Predictions of a model fitted to DFT for materials that may not exist (not first-principles results)

| Compound | Symmetry | System | Functional | Remark | Result |
|---|---|---|---|---|---|
| RuO2(110) with a Bi(0001) overlayer | - | - | ML-r²SCAN+rVV10 | this method failed a lab check | ideal work of separation (W_sep) 1.13 J/m2 |
| PtAl2 in contact with Ge(110) | - | - | ML-r²SCAN with HSE06 band edges | this method failed a lab check | barrier height ΦBn 0.65 eV |
| glassy silicon-carbon-nitrogen-hydrogen (20 at.% Si, 28 at.% C, 41 at.% N and 11 at.% H, 2.686 g/cc) | - | - | ML-r²SCAN+rVV10 | a learned potential made the glass | energy of formation -0.50 eV per atom |
| Ga4GeO7 | Pmn2_1 | - | ML-r2SCAN | - | E_form -1.85 eV per atom |
| LaInF6 | Fm-3m | (110) slab | ML-r²SCAN+U+rVV10 | - | ionization potential (IP) 9.02 eV |
| Y2Pb2O5 | P4_2/m | v(O), in the growth that favours it most | ML-r²SCAN with HSE06 band edges | further charges may be stable | midgap formation energy 1.04 eV |
| Bi2Te3 | Pnma | (201) slab, from the bulk band edges | ML-HSE06 | - | ionization potential (IP) 5.26 eV |
| hexagonal Pt2Si3(0001)/hexagonal BeO(10-10) junction | - | - | ML-r²SCAN+rVV10 | this method failed a lab check | separation work 0.91 J/m2 |